Machine-learning estimates, not calculations

1. low quartz (SiO2), Li on Si's site next to interstitial C: surrogate HSE06 pair binding energy at total charge -1 5.32 eV
2. hexagonal GaN, C at a site normally held by Ga directly beside the F interstitial: estimated HSE06 binding energy (positive if they attract) (Fermi level at the conduction band's bottom) 1.48 eV
3. β-Si3N4, nearest-neighbor pair of a V_Si vacancy and a Sb atom occupying a Si site: surrogate HSE06 binding energy for Sb_Si(-1) + v_Si(-4) → Sb_Si–v_Si(-5) -0.39 eV
4. Ge-I, Na interstitial beside an Al_Ge substitution: ML-predicted HSE06 equilibrium binding energy at mid-gap 0.38 eV
5. diamond, Ge on C's site next to interstitial Li: estimated HSE06 neutral binding energy 0.67 eV
6. monoclinic ZrO2 (space group P21/c), substitutional Sc on the Zr site paired with one W atom in place of a host Zr atom at nearest-neighbour distance: ML-estimated HSE06 binding energy of the pair in charge state -2 -0.13 eV
7. polar orthorhombic HfO2, Cu_i defect paired with a single Ti atom replacing Hf at nearest-neighbour distance: surrogate HSE06 binding energy with pair and constituents neutral 2.2 eV
8. wurtzite AlN, first-neighbour pair formed by one Ni atom in an interstitial position and one O atom in an interstitial position: ML-HSE06 binding energy for E_F pinned at the conduction band's bottom 0.54 eV
9. rhombohedral LaAlO3, Ca at a La site paired with Fe on the La site: ML-estimated HSE06 binding energy evaluated at mid-gap 0.08 eV
10. 4H-silicon carbide, P-for-Si substitution neighboring a vanadium-for-C substitution: estimated HSE06 binding energy for P_{Si}^+1 + vanadium_{C}^0 -> (P_{Si}–vanadium_{C})^+1 (positive if bound) 0.85 eV
11. bixbyite In2O3 (space group Ia-3), nearest-neighbour pair of Te occupying one O site and Mg occupying one In site: ML-HSE06 neutral complex dissociation energy 1.44 eV
12. θ-Al2O3, S on the O sublattice next to a single Si atom replacing Al: ML-estimated HSE06 binding energy (positive if they attract) (between neutral defects) 0.45 eV
13. zinc-blende ZnS, Ag-on-Zn substitution with the Co_i defect as its nearest neighbour: ML-predicted HSE06 binding energy in the neutral charge state 3.27 eV
14. zinc-blende InP, Y_In-H_i complex: ML-HSE06 binding energy for all-neutral constituents 0.22 eV
15. zinc-blende GaP, extra Li atom between lattice sites and Si occupying one Ga site side by side: ML-predicted HSE06 complex binding energy for total charge 0 -0.18 eV
16. tetragonal GeO2, Cl on O's site next to Hf on Ge's site: estimated HSE06 binding energy (positive if they attract) (Cl_O(+1) + Hf_Ge(0) → Cl_O–Hf_Ge(+1)) -0.08 eV
17. Hf0.5Zr0.5O2 in hafnia's polar orthorhombic form, with Hf and Zr in alternate (001) planes, 1NN complex of a single Na atom replacing Hf with an extra F atom between lattice sites: estimated HSE06 energy lowering upon pairing, Na_Hf(0) + F_i(0) → Na_Hf–F_i(0) 1.7 eV
18. rutile TiO2, F atom occupying an O site paired with a Hf_Ti substitution: ML-predicted HSE06 binding energy (positive if they attract) (F_O(0) + Hf_Ti(0) → F_O–Hf_Ti(0)) -0.1 eV
19. silicon, Be at an interstitial site in the first coordination shell of N occupying one Si site: ML-HSE06 binding energy of the complex formed via N_Si(0) + Be_i(+1) → N_Si–Be_i(+1) 2.31 eV
20. h-BN (space group P63/mmc), O on N's site next to Sc on B's site: estimated HSE06 association energy for O_N(+1) + Sc_B(0) → O_N–Sc_B(+1) 1.7 eV
21. zinc-blende CdTe, F on Te's site next to a vacancy of Te: estimated HSE06 binding energy (Fermi level at mid-gap) -0.13 eV
22. B4 ZnO, first-neighbour pair formed by one C atom in place of a host O atom and one Ca atom in place of a host Zn atom: estimated HSE06 binding energy for C_O(+1) + Ca_Zn(0) → C_O–Ca_Zn(+1) 0.37 eV
23. zinc-blende GaAs (space group F-43m), phosphorus substituting for arsenic paired with strontium in place of one gallium atom: surrogate HSE06 binding energy (positive if they attract) (P_As(0) + Sr_Ga(-1) → P_As–Sr_Ga(-1)) 0.21 eV
24. beta-Ga2O3 (space group C2/m), nearest-neighbor pair of a Zn atom occupying a Ga site and Ge on the Ga site: ML-estimated HSE06 binding energy (positive if they attract) (Fermi level at mid-gap) 0.52 eV